Surrogate-model predictions

The carbon–iron complex ($\mathrm{C_{O}}$–$\mathrm{Fe_{i}}$) in monoclinic HfO$_2$ (P2$_1$/c) was studied in ML-predicted HSE06, where its binding energy (positive if bound) for ($\mathrm{C_{O}}$-$\mathrm{Fe_{i}}$)[2+] from $\mathrm{C_{O}}$[+] + $\mathrm{Fe_{i}}$[+] equals 1.4 eV.
Within estimated HSE06, As on Al's site next to Si on Al's site in θ-Al2O3 (C2/m) is found to have a binding energy (positive if bound) for Fermi level at the valence band maximum of -1.06 eV.
Within ML-predicted HSE06, a vacancy of Zr next to interstitial F in monoclinic ZrO2 (P21/c) is found to have a binding energy (positive if bound) for ($\mathrm{V_{Zr}}$-$\mathrm{F_{i}}$)[-] from $\mathrm{V_{Zr}}$[0] + $\mathrm{F_{i}}$[-] of 1.72 eV.
The chlorine–platinum complex ($\mathrm{Cl_{C}}$–$\mathrm{Pt_{Si}}$) in 3C-SiC was studied in ML-estimated HSE06, where its binding energy (positive if bound) for ($\mathrm{Cl_{C}}$-$\mathrm{Pt_{Si}}$)[0] from $\mathrm{Cl_{C}}$[+] + $\mathrm{Pt_{Si}}$[-] equals 3.02 eV.
Within estimated HSE06, the selenium–nickel complex ($\mathrm{Se_{N}}$–$\mathrm{Ni_{i}}$) in alpha-GaN is found to have a binding energy (positive if bound) for ($\mathrm{Se_{N}}$-$\mathrm{Ni_{i}}$)[3+] from $\mathrm{Se_{N}}$[+] + $\mathrm{Ni_{i}}$[2+] of -1.08 eV.
The oxygen–antimony complex ($\mathrm{O_{N}}$–$\mathrm{Sb_{Al}}$) in wurtzite AlN was studied in surrogate HSE06, where its binding energy (positive if bound) for ($\mathrm{O_{N}}$-$\mathrm{Sb_{Al}}$)[-] from $\mathrm{O_{N}}$[-] + $\mathrm{Sb_{Al}}$[0] equals 2.58 eV.